{"formula": "Ca2Be17", "sg": "R-3m", "case": "(10-11) surface", "xc": "ML-r2SCAN+rVV10", "surface energy [J/m2]": 1.9}
{"formula": "NaZnAg2I2Cl5", "sg": "P1, No. 1", "xc": "ML-r2SCAN+rVV10", "electron effective mass [m_e]": 2.3}
{"formula": "amorphous Si64Y19B17 oxide", "xc": "ML-r2SCAN with HSE06's shift", "remark": "a learned potential made the glass; this method failed a lab check", "estimated Tauc gap [eV]": 6.7}
{"formula": "In2ReSc3", "sg": "P63/mmc, No. 194", "xc": "ML-r2SCAN meta-GGA", "estimated band gap [eV]": 0.0}